Learned estimates of DFT results for known or invented materials (not simulated directly).

When amorphous Al48Ti33Hf19 oxide is calculated with ML-r²SCAN+rVV10 (remark: a learned potential made the glass), the Young's modulus is 146 GPa.
We ran ML-r2SCAN on Cu₇₁Fe₂₄P₅ amorphous alloy (remark: a learned potential made the glass; the modulus is about 15% above a fully relaxed glass's) and found that its Young's modulus is 98 GPa.
When amorphous Zr49Al46La5 oxide is calculated with ML-r²SCAN+rVV10 (remark: a learned potential made the glass), the Young's modulus is 139 GPa.
When amorphous Si58K31Na8Li3 oxide is calculated with ML-r²SCAN+rVV10 (remark: a learned potential made the glass), the Young's modulus is 39.1 GPa.
We ran ML-r²SCAN+rVV10 on amorphous Ge11Te70Se19 (remark: a learned potential made the glass) and found that its Young's modulus is 18.1 GPa.
When amorphous Fe88Ca12 oxynitride with 5% N is calculated with ML-r²SCAN+rVV10 (remark: a learned potential made the glass), the Young's modulus is 97 GPa.
When a-B₁₈C₃₄Si₄₈ (2.679 g/cm3) is calculated with ML-r²SCAN+rVV10 (remark: a learned potential made the glass), the Young's modulus is 240 GPa.
When a-Si₀.₅₂Al₀.₂₇Ca₀.₁₂B₀.₀₉O₁.₃₂N₀.₂₅ is calculated with ML-r²SCAN+rVV10 (remark: a learned potential made the glass), the Young's modulus is 93 GPa.
When a-SnO₂-In₂O₃-ZnO (molar ratio 51.2:22:26.8) is calculated with ML-r²SCAN+rVV10 (remark: a learned potential made the glass), the Young's modulus is 115 GPa.
When Al₅₅Co₄₅ amorphous alloy (2.184 g/cm3) is calculated with ML-r²SCAN+rVV10 (remark: a learned potential made the glass), the Young's modulus is 158 GPa.
When a-Ta₂O₅–Y₂O₃ (74 mol% Ta₂O₅, 26 mol% Y₂O₃) is calculated with ML-r²SCAN+rVV10 (remark: a learned potential made the glass), the Young's modulus is 96 GPa.
When a-SiO₂–SrO–P₂O₅ (61.5 mol% SiO₂, 34.4 mol% SrO, 4.2 mol% P₂O₅) is calculated with ML-r²SCAN+rVV10 (remark: a learned potential made the glass), the Young's modulus is 59 GPa.